# A fitted model's guesses for materials that may not exist

KSrSn$_{6}$Br$_{12}$Cl$_{3}$ [P4/n, #85] by ML-r²SCAN+rVV10 -> effective mass (holes) 2.20 m₀
Tl$_{2}$Zn$_{3}$Hg$_{2}$SeS$_{5}$ [P2$_{1}$/c, #14] by ML-r²SCAN+rVV10 -> effective mass (holes) 0.99 m₀
Li$_{2}$TcCl$_{6}$ [R$\bar{3}$, #148] by ML-r²SCAN+rVV10 -> effective mass (holes) 3.6 m₀
Al2Se5 [I4/m] by ML-r²SCAN+rVV10 -> effective mass (holes) 0.84 m₀
La2HfSnS6 [Pnma] by ML-r²SCAN -> effective mass (holes) 0.89 m₀
Cd3CaSe4 [P-43m] by ML-r²SCAN -> effective mass (holes) 1.18 m₀
CdSb$_{2}$Se$_{2}$S$_{2}$ [R$\bar{3}$m, #166] by ML-r²SCAN -> effective mass (holes) 0.51 m₀
Ba$_{13}$GeAs$_{3}$I$_{4}$Cl$_{9}$ [C2/m, #12] by ML-r²SCAN+rVV10 -> effective mass (holes) 2.87 m₀
La$_{2}$TaGaCo$_{2}$F$_{18}$ [R32, #155] by ML-r²SCAN -> effective mass (holes) 48 m₀
Y$_{2}$Cr$_{3}$O$_{12}$ [Fddd, #70] by ML-r²SCAN -> effective mass (holes) 8.8 m₀
Zn$_{3}$AsP [I4$_{1}$/acd, #142] by ML-r²SCAN+rVV10 -> effective mass (holes) 0.42 m₀
NaH2PtO4·H2O [P212121] by ML-r²SCAN -> effective mass (holes) 10.5 m₀
HoAl3BN5 [Cm] by ML-HSE06 with spin-orbit coupling where it matters, averaged at 300 K, over all directions -> ⟨m$_{h}$*⟩ (HSE06) 1.56 m₀
C$_{10}$H$_{6}$Ta$_{4}$Se$_{5}$Zn [P$\bar{1}$, #2] by ML-r²SCAN+rVV10 -> effective mass (holes) 2.14 m₀
La$_{2}$Ag$_{3}$SbS$_{6}$ [C2/m, #12] by ML-r²SCAN -> effective mass (holes) 0.48 m₀
Sr$_{3}$ScIrO$_{6}$ [Cmce, #64] by ML-r²SCAN -> effective mass (holes) 2.85 m₀